Surrogate-model predictions

ML-predicted hybrid DFT (HSE06) run on ordered Hf0.5Zr0.5O2 (Pc), complex formed by Sr incorporated on the Hf sublattice and Mn at an interstitial site, chemically ordered alloy finished: pair binding energy (energy cost of separating the pair) for neutral defects = 5.09 eV
surrogate hybrid DFT (HSE06) run on C (Fd-3m), Zn on C's site next to interstitial H finished: pair binding energy (energy cost of separating the pair) for Zn_C[−1] + H_i[0] → (Zn_C-H_i)[−1] = 3.47 eV
estimated hybrid DFT (HSE06) run on Ge, complex formed by a substitutional Li atom and a substitutional Sb atom finished: pair binding energy (energy cost of separating the pair) for Li_Ge[−3] + Sb_Ge[+1] → (Li_Ge-Sb_Ge)[−2] = 1.14 eV
estimated hybrid DFT (HSE06) run on low quartz (O2Si), complex formed by As incorporated on the Si sublattice and Sr incorporated on the Si sublattice finished: pair binding energy (energy cost of separating the pair) for As_Si[+1] + Sr_Si[−2] → (As_Si-Sr_Si)[−1] = 2.54 eV